ML-r2SCAN meta-GGA predicts that orthorhombic Pd₄InSi (0 1 0) in No. 26 has a work function Φ of 4.46 eV.

ML-r2SCAN+rVV10 predicts that orthorhombic TbLuO₃ (1 0 0) in No. 62 has a surface energy γ of 1.56 J/m².